# Surrogate-model predictions

crystal, space group, functional, ion-clamped dielectric constant (r²SCAN)
BaZn₂N₂, #140, ML-DFT-r2SCAN, 7.42